According to ML-DFT (r2SCAN), Y2Er15Sc2Re6C24 (space group Cmmm) has a shear modulus G of 101 GPa. At the ML-hybrid DFT (HSE06) level, Li<sub>6</sub>O<sub>14</sub>TiW<sub>3</sub> (space group No. 2) (remark: without LO-TO splitting) shows an ω<sub>max</sub>(Γ) of 943 cm^-1. According to ML-r²SCAN+rVV10 with HSE06 band edges, R-3m Bi4Se3(0001) on I4/mmm Ba2ZrS4(001) (remark: this method failed a lab check) has a Schottky barrier to the conduction band of 0.3 eV. At the ML-r²SCAN+U level, As<sub>2</sub>FeGaO<sub>6</sub> (space group No. 7) (remark: without LO-TO splitting) shows an ω<sub>max</sub>(Γ) of 837 cm^-1. According to ML-r²SCAN+rVV10 with HSE06 band edges, substitutional Li on the Cd site (LiCd) in CsNiCl3-type caesium cadmium bromide (remark: further charges may be stable) has an acceptor level (0/-) above E<sub>v</sub> of 1.1 eV. According to ML-r²SCAN+rVV10, the monoclinic Y<sub>2</sub>GeO<sub>5</sub> (20-1)/fcc Cu (100) interface, fit 2 (remark: this method failed a lab check) has an ideal work of separation (W<sub>sep</sub>) of 1.2 J/m2. At the ML-r²SCANh level, Zn6Ga2O9 (space group P-31m) shows a formation energy of -1.7 eV/atom. At the ML-DFT (r2SCAN) level, Ca3B (space group P-31m) shows an estimated band gap E<sub>g</sub> of 0.0 eV. According to ML-hybrid DFT (HSE06), a (001)-oriented IrSeSi surface (space group No. 14) (from the bulk band edges) has an E<sub>vac</sub> − E<sub>VBM</sub> of 5.8 eV. According to ML-r²SCAN+rVV10 with HSE06 band edges, monoclinic InTaO<sub>4</sub> (110) on a cubic CdSe (110) substrate has a valence band step from CdSe to InTaO<sub>4</sub> of -2.1 eV. According to ML-r²SCAN with HSE06's shift, amorphous Hf-Si-Al-Zr-O (cation ratio Hf:Si:Al:Zr = 31:29:23:17) (remark: a learned potential made the glass; this method failed a lab check) has an estimated E<sub>g</sub> (Tauc) of 5.6 eV. According to ML-hybrid DFT (HSE06), the (100) surface of NaCrTi2Te6 (space group C2/c) (from the bulk band edges) has an E<sub>vac</sub> − E<sub>VBM</sub> of 4.2 eV.